According to ML-r²SCAN, Cd3 K1 Li1 O4 (Cm) (temperature: 300) has a mean lattice thermal conductivity with one isotope of each element at 300 K by the Boltzmann equation in r2SCAN of 1.74 W/(m K).

At the ML-HSE06 level, the O(i) defect in O6 Se2 Si1 (P2_1/c) (remark: further charges may be stable) shows a transition level above valence band (+1/0) of 0.77 eV.

According to ML-r2SCAN+rVV10, Cu5 Na3 Ni1 S6 Si1 Zn1 (P1) has a shear modulus of 22.6 GPa.

At the ML-RPBE level, the (0001) surface of Y2Tc3Al (P63/mmc) shows an adsorption energy of N by RPBE of -1.16 eV.

According to ML-r²SCAN, the Ni–Ta exchange defect in Ni1 Ta3 (Pm-3n) (charge: 0) has an energy to exchange two nearby atoms of 0.98 eV.

At the ML-r²SCAN level, ScAlTeO6 (P312) shows an electronic permittivity by r2SCAN of 3.80.

At the ML-r2SCAN+rVV10 with HSE06 band edges level, P-3m1 Ta2C(01-11) on C2/c Nb2O5(100) (remark: this method failed a lab check) shows an electron barrier of 0.44 eV.

According to ML-r²SCAN, In1 Na1 O12 Ta4 (Pbcn) has an electronic permittivity by r2SCAN of 4.79.

At the ML-r2SCAN+rVV10 level, amorphous Sc58La27Al15 oxynitride with 10% N (remark: a learned potential made the glass) shows a density of 4.62 g/cm³.

At the ML-r²SCAN level, a (110)-oriented surface of Er1 Hf1 Pt3 (Pm-3m) shows a work function of 3.89 eV.

At the ML-r2SCAN with HSE06 band edges level, the GaN(0001)–PtGa2 interface (remark: this method failed a lab check) shows an electron barrier of 1.09 eV.

According to ML-r2SCAN+rVV10, Co7 Ge32 Mo24 Ru1 (P6_3/mmc) has a formation energy of -0.13 eV/atom.